* a-Hf0.48La0.35Si0.17O1.825: ML-r2SCAN+rVV10 (remark: a learned potential made the glass) density 7.12 g/cm^3
* ordered TaSn0.25Ge0.75Sb in P6/mmm: ML-r²SCAN formation energy from the elements -0.10 eV/atom
* LaYTe3 in Cmcm, Hf on the La site: ML-HSE06 (remark: further charges may be stable) (+1/0) defect level above the top of the valence band 0.57 eV
* Al7S10 in R32, Cl on the S site, in the growth that favours it most: ML-r2SCAN+rVV10 with HSE06 band edges (remark: further charges may be stable) energy of defect formation with the Fermi level at the gap centre 0.52 eV
* SrIn2As2 in P2/m, C on the As site: ML-HSE06 (remark: further charges may be stable) (0/−1) defect level above the top of the valence band 0.00 eV
* a-Ga0.61In0.25Sn0.14O1.57: ML-r²SCAN (remark: a learned potential made the glass) ε(0) 13.2
* Ge3Sb2 in R-3m, (01-12) surface: ML-r²SCAN γ_surf 0.48 J/m2
* SmBi2O4Br in P4/mmm, Mg on Bi's site: an ML model of the study of a defect (r2SCAN, against HSE06's band edges, with one trapped carrier's self-interaction removed) (remark: further charges may be stable) defect formation energy at mid-gap under the most favorable growth conditions 1.51 eV
* Ge3WO6 in C2/c: ML-r²SCAN electronic contribution to the dielectric constant from r2SCAN 4.76
* MgSO4 in C2/m, (110) surface: ML-r2SCAN+rVV10 IP 7.52 eV
* InAsSb (Sb content 12.5%)/InGaP (In content 87.5%) heterostructure on a (001) GaSb substrate: ML-HSE06 + SOC (remark: this method failed a lab check) conduction band step from InAs0.875Sb0.125 to In0.875Ga0.125P 0.44 eV
* TaHfSb in I4/mmm, (110) surface: ML-r²SCAN work function Φ 3.96 eV
* amorphous Fe0.75B0.19P0.06 alloy: ML-r²SCAN (remark: a learned potential made the glass) density 7.18 g/cm^3
* Ta3Ni4 in I4/mmm, (102) surface: ML-r²SCAN γ_surf 2.72 J/m2
* CuNb2O6 in Pmmm: ML-r2SCAN+U formation energy from the elements -2.43 eV/atom
* Pt3Sr/a-HfO2 gate stack, with 4.5 interfacial O atoms per nm²: ML-r²SCAN (remark: a learned potential made the glass) unrelaxed W_sep 2.87 J/m2
* TaAu2 in I4/mmm, (001) surface: ML-r²SCAN work function Φ 4.80 eV
* Ba2NbRh3As4 in R3m: ML-r²SCAN formation energy from the elements -0.89 eV/atom
* K2ZrTe3 in P21/c: ML-HSE06 estimated bandgap 0.73 eV
* Rb2HgSnSe4 in I-42m: ML-r2SCAN+rVV10 hole effective mass mh* 1.24 m_0
* Ga2Al2Hf3Sn2O16 in C2/m: ML-r²SCAN ε_inf 3.80
* TiMn14Ga4Sn3C8 in P3m1: ML-r²SCAN resistivity ρ at 300 K 57 uOhm cm
* InGaO3(11-20) (P63/mmc)/BeTe(110) (F-43m) heterojunction: ML-r2SCAN+rVV10 with HSE06 band edges valence band step from BeTe to InGaO3 -3.09 eV
* Y2Si3 in Pnma: ML-PBEsol K0 92 GPa